| compound | symmetry | functional | mean electron mass [electron masses] |
|---|---|---|---|
| RbLiYCl5 | C2/c, monoclinic | ML-r2SCAN+rVV10 | 1.8 |
| K2CuCr2O8·2H2O | P-1 | ML-r2SCAN+U | 19 |
| C18H26F12HgHo2P2Te2 | P-1, triclinic | ML-r2SCAN+rVV10 | 2.6 |
| Hg2BeTe3 | Cmc2_1, orthorhombic | ML-r2SCAN+rVV10 | 0.09 |
| W7Te12S14 | P3, trigonal | ML-r2SCAN+rVV10 | 0.7 |
| Ca2Mg2P3 | C2/m | ML-r2SCAN | 0.6 |
| NaBOS | Cc | ML-r2SCAN+rVV10 | 0.6 |
| CsNaFe2B2O6 | Imm2, orthorhombic | ML-r2SCAN+U | 0.7 |